monoclinic Rh2Mg3Y2 (C2/m, monoclinic) was studied in ML-r²SCAN, where its ħω_p equals 3.7 eV.
Pt2Si on β-Ga2O3(100) was studied in ML-r²SCAN, where its interface energy E_int equals 0.6 J/m².
Mo_V in monoclinic zinc metavanadate (C2/m, monoclinic) was studied in ML-DD-RSH-CAM (remark: further charges may be stable), where its (+1/0) charge transition level above the VBM equals 3.0 eV.
Within ML-r2SCAN+rVV10, the (20-1) surface of BiSb (Cm) is found to have a γ_surf of 0.4 J/m².
Within ML-HSE06, La2ZrCu2As2Se8 (C2/m) is found to have a clamped-ion dielectric permittivity ε(∞) of 12.
Within ML-r²SCAN, orthorhombic IrNbGe (Pnma, orthorhombic) is found to have a formation energy of -0.6 eV per atom.
a-Ca50Se27Ag14As9 was studied in ML-r2SCAN with HSE06's shift (remark: a learned potential made the glass; this method failed a lab check), where its predicted optical band gap (Tauc) equals 2.0 eV.
Sb_Te in tetragonal barium ditelluride (I4/mcm, tetragonal) was studied in ML-HSE06 (remark: further charges may be stable), where its (0/-1) charge transition level above the VBM equals 0.2 eV.
monoclinic Pb2NaSbCl8 (P2/m, monoclinic) was studied in ML-r2SCAN+rVV10, where its formation energy equals -1.4 eV per atom.
The (132) surface of orthorhombic FeTi10Sc4As8 (Cmmm, orthorhombic) was studied in ML-RPBE, where its E_ad of S using RPBE equals -3.1 eV.
monoclinic AlGaTe3 (Cc, monoclinic) was studied in ML-r²SCAN, where its lattice contribution to the thermal conductivity at 300 K (directional average, single isotope per element, r2SCAN + BTE) equals 4 W/m·K.
Within ML-r2SCAN+rVV10 and HSE06, monoclinic PtOsN4O5F8 (Cm, monoclinic) is found to have a clamped-ion dielectric permittivity ε(∞) of 2.9.